At the ML-HSE06 level, the (100) facet of Ca2MnGaS5 (Cmc2_1, No. 36) (from the bulk band edges) shows an ionisation energy of 5.77 eV.
According to ML-r2SCAN, the (10-11) facet of FeSi2 (P6_222, No. 180) (from the bulk band edges) has an ionisation energy of 4.83 eV.
According to ML-HSE06, the (31-1) facet of Ga2Ti4O9 (C2/c, No. 15) (from the bulk band edges) has an ionisation energy of 5.23 eV.
At the ML-HSE06 level, the (103) facet of Ag2FeGeS4 (I-4, No. 82) (from the bulk band edges) shows an ionisation energy of 6.51 eV.